# Machine-learning estimates for materials that may not exist

ML-r2SCAN+rVV10 predicts that Ir2TaS6 (space group P-1, No. 2) has a vibrational free energy at 200 K of 30.2 meV/atom.
ML-DFT-r2SCAN predicts that Y4PtZn3 (space group P4/mmm, No. 123) has an estimated band gap with SOC of 0.00 eV.
ML-DFT-r2SCAN predicts that Sc3Co8Sn (space group P3m1, No. 156) (remark: probably metallic, and in good metals electrons carry most of the heat) has a minimal lattice thermal conductivity (k_min) of 0.821 W/m·K.
ML-DFT-r2SCAN predicts that RbMg4Co6O15 (space group Im-3m, No. 229) has a magnetization M of 0.088 Bohr magnetons per atom.
ML-DFT-r2SCAN predicts that Nb2W3Ir (space group P4/mmm, No. 123) has a spin polarization of the current of -3 %.
ML-DFT-r2SCAN gives LaMg4Si3 (space group P4/mmm, No. 123) (remark: probably metallic, and in good metals electrons carry most of the heat) a minimal lattice thermal conductivity (k_min) of 1.05 W/m·K.
ML-DFT-r2SCAN predicts that YHfIn4Br (space group Ibam, No. 72) has a C_abs/V of a small sphere in water (700–1350 nm) of 4.39 μm²/μm³.
ML-DFT-r2SCAN predicts that CaCuGa5 (space group P4/mmm, No. 123) has an energy of the lowest plasmon mode of 13.7 eV.
ML-r2SCAN+U gives Mg15Ti4NiO21 (space group P212121) an isochoric specific heat capacity (298 K) of 0.805 J g⁻¹ K⁻¹.
ML-DFT-r2SCAN gives SrNdO2I (space group Cmcm, No. 63) a hole-polaron binding energy Eb of 171 meV.
ML-r2SCAN+rVV10 gives CSeNO6 (space group P-31c) an elastic tensor component C13 of 17 GPa.
ML-HSE06+SOC predicts that the interface of Cd0.5625Mg0.4375Se0.6875Te0.3125 with Ga0.125Al0.875Sb, (001) orientation, at the in-plane lattice constant of In0.96Ga0.04P has an estimated bandgap of the second layer of 1.05 eV.
ML-DFT-r2SCAN gives Sr3Ni4Ir2 (space group C2/m) a bulk modulus under hydrostatic loading of 77 GPa.
ML-DFT-HSE06 predicts that a N_{O} center in SrCO3 (strontium carbonate) (space group Pmmn, No. 59) (remark: further charges may be stable) has a transition level ε(-/0) measured down from the CBM of 3.76 eV.
ML-r2SCAN+rVV10 shifted to the HSE06 gap gives YScTe2Br2 (space group Pmm2) an optical anisotropy Δn in the long-wavelength limit of 0.40.
ML-r2SCAN+U gives Ba2Ge2CuFeO6 (space group Pnc2) a d ln M/d ln V of 0.07.